Machine-learning estimates, not calculations

We ran estimated HSE06 on N on O's site next to interstitial Na in monoclinic HfO2 (remark: shallow levels aren't counted) and found that its +5/+3 level, VBM-referenced is 1.22 eV.